Learned estimates of DFT results for known or invented materials (not first-principles results):

Calculations on tetragonal Ca9NbCrGe (space group P4/mmm, tetragonal) with ML-r2SCAN meta-GGA yield a ⟨ε2^inter⟩ (800–2500 nm) of 31.8.

With ML-r2SCAN meta-GGA, we obtain for TaMo2N2 (space group R3m) a ⟨ε2^inter⟩ (800–2500 nm) of 22.0.

With ML-r2SCAN+rVV10, we obtain for monoclinic PdNi3Te8 (space group C2/m, monoclinic) a ⟨ε2^inter⟩ (800–2500 nm) of 45.5.

With ML-r2SCAN meta-GGA, we obtain for orthorhombic Zn2Ir3Hg5 (space group Cmc21, orthorhombic) a ⟨ε2^inter⟩ (800–2500 nm) of 39.7.

Calculations on Cu2AgAu2Co2 (space group C2/m) with ML-r2SCAN meta-GGA yield a ⟨ε2^inter⟩ (800–2500 nm) of 45.0.

Calculations on cubic Mn3RhN (space group Pm-3m, cubic) with ML-r2SCAN meta-GGA yield a ⟨ε2^inter⟩ (800–2500 nm) of 33.2.

Calculations on orthorhombic Ca2TaFe3 (space group Immm, orthorhombic) with ML-r2SCAN meta-GGA yield a ⟨ε2^inter⟩ (800–2500 nm) of 29.0.

Calculations on tetragonal LaY2Co2B2N3 (space group I4/mmm, tetragonal) with ML-r2SCAN meta-GGA yield a ⟨ε2^inter⟩ (800–2500 nm) of 12.6.